{"compound": "BaCaTe2", "space_group": "No. 6", "system": "calculated at 300 K", "method": "ML-r²SCAN+rVV10", "isotope-pure lattice thermal conductivity (LTC) [W/(m K)]": 3.2}
{"compound": "amorphous SiO2/HfO2 with a mixed-oxide dipole layer (75% Pb, 25% Ta)", "method": "ML-DFT (r2SCAN)", "remark": "a learned potential made the glass; this method failed a lab check; the HfO2 is largely crystalline", "gate threshold voltage shift [V]": -0.73}
{"compound": "GaN(0001)/Mo3Si interface", "method": "ML-DFT (r2SCAN)", "interface energy per unit area [J/m^2]": 1.9}
{"compound": "CaCu3O4", "space_group": "No. 2", "method": "ML-PBEsol+U", "ε∞": 7.4}
{"compound": "ClFe4PS2", "space_group": "No. 82", "method": "ML-hybrid DFT (HSE06)", "predicted electronic band gap [eV]": 1.5}
{"compound": "Ru5TaTi4", "space_group": "No. 8", "method": "ML-DFT (r2SCAN)", "incompressibility [GPa]": 236}
{"compound": "CdLaV", "space_group": "No. 12", "method": "ML-DFT (r2SCAN)", "bulk resistivity at room temperature [μΩ·cm]": 127}
{"compound": "CsRbTe3Ti", "space_group": "No. 21", "method": "ML-r²SCAN+rVV10", "predicted electronic band gap [eV]": 0.8}
{"compound": "CoGe3Zr3", "space_group": "No. 12", "method": "ML-DFT (r2SCAN)", "predicted electronic band gap [eV]": 0.0}
{"compound": "VIr on InGaAs2(001)", "method": "ML-DFT (r2SCAN)", "interface energy per unit area [J/m^2]": 1.2}
{"compound": "CaMg2Se3", "space_group": "No. 71", "method": "ML-DFT (r2SCAN)", "hole effective mass [m_e]": 0.7}
{"compound": "Sr0.5Pb0.5HfO3/PbZr0.5Ti0.5O3 on SrZr0.5Ti0.5O3(001)", "method": "an ML model of a dielectric-dependent hybrid+SOC", "remark": "this method failed a lab check", "barrier height for electrons going from the first layer to the second layer [eV]": -0.8}
{"compound": "junction between AlxGa1−xAs (x = 0.0625) and InxGa1−xAs (x = 0.875) on a (001) InP substrate", "method": "ML-HSE06+SOC", "remark": "this method failed a lab check", "barrier height for electrons going from the first layer to the second layer [eV]": -0.4}
{"compound": "junction between BaZrO3 and SrSnO3 on a (001) Ba0.5Pb0.5Zr0.5Sn0.5O3 substrate", "method": "an ML model of a dielectric-dependent hybrid+SOC", "remark": "this method failed a lab check", "barrier height for electrons going from the first layer to the second layer [eV]": -1.6}
{"compound": "a-Co0.42In0.2Sb0.38", "method": "ML-r²SCAN+rVV10", "remark": "a learned potential made the glass", "mass density (ρ) [g/cm³]": 7.6}
{"compound": "(001)-oriented Al4Ge5Pt surface", "space_group": "No. 51", "method": "ML-DFT (r2SCAN)", "specific surface energy [J/m^2]": 0.9}
{"compound": "I41/amd TiO2(112) on P3121 AlAsO4(01-12)", "method": "ML-r²SCAN+rVV10 with HSE06 band edges", "barrier height for holes going from the film to the substrate [eV]": 0.9}
{"compound": "Hg5K16Te8", "space_group": "No. 123", "method": "ML-hybrid DFT (HSE06)", "ε∞": 4.7}
{"compound": "C8H12CuN4O6V2", "space_group": "No. 14", "method": "ML-DFT (r2SCAN)", "me* [m_e]": 22}
{"compound": "melt-quenched amorphous Ge0.29As0.04Sb0.06Te0.46Se0.15", "method": "ML-r²SCAN+D3", "remark": "a learned potential made the glass", "predicted bandgap without tail states [eV]": 1.1}
{"compound": "Ge2O6Zr", "space_group": "No. 164", "method": "ML-hybrid DFT (HSE06)", "predicted electronic band gap [eV]": 5.1}
{"compound": "BaGe3K3Lu3PbS12", "space_group": "No. 40", "method": "ML-DFT (r2SCAN)", "ΔHf [eV per atom]": -1.5}
{"compound": "P3Rb5Sn", "space_group": "No. 14", "system": "temperature: 300", "method": "ML-r²SCAN+rVV10", "isotropic average of the lattice thermal conductivity tensor at 300 K without isotopic disorder (phonon Boltzmann equation, r2SCAN meta-GGA) [W/(m K)]": 0.4}
{"compound": "melt-quenched amorphous Ni0.18Ge0.46Si0.36", "method": "ML-DFT (r2SCAN)", "remark": "a learned potential made the glass", "low-frequency dielectric constant": 19}
{"compound": "junction between In0.1875Al0.5625Ga0.25Sb and In0.6875Ga0.3125As0.625Sb0.375 on a (001) GaSb substrate", "method": "ML-HSE06+SOC", "remark": "this method failed a lab check", "barrier height for electrons going from the first layer to the second layer [eV]": -1.2}
{"compound": "(0001)-oriented Al3Pt2 surface", "space_group": "No. 164", "method": "ML-DFT (r2SCAN)", "E_vac − EF [eV]": 4.3}
{"compound": "amorphous SiO2/HfO2 with an oxide layer of 50% In and 50% Sr", "method": "ML-DFT (r2SCAN)", "remark": "a learned potential made the glass; this method failed a lab check; the HfO2 is largely crystalline", "gate threshold voltage shift [V]": -0.78}
{"compound": "Ca2Co2IrAl", "space_group": "Ibam", "method": "ML-DFT (r2SCAN)", "ΔHf [eV per atom]": -0.2}
{"compound": "amorphous Ge22Y30Se48", "method": "ML-r²SCAN with HSE06's shift", "remark": "a learned potential made the glass; this method failed a lab check", "predicted Tauc-plot optical bandgap [eV]": 1.8}
{"compound": "N2ThZn", "space_group": "No. 166", "method": "ML-DFT (r2SCAN)", "isotropic average of the lattice thermal conductivity tensor at 300 K without isotopic disorder (phonon Boltzmann equation, r2SCAN meta-GGA) [W/(m K)]": 10}
{"compound": "(101)-oriented C12H14N2O3S surface", "space_group": "No. 2", "method": "ML-RPBE", "energy of nitrogen adsorption with the revised Perdew–Burke–Ernzerhof (RPBE) functional [eV]": 2.2}
{"compound": "RbLaNb2O7", "space_group": "Amm2", "system": "(010) surface", "method": "ML-r²SCAN+rVV10", "specific surface energy [J/m^2]": 0.6}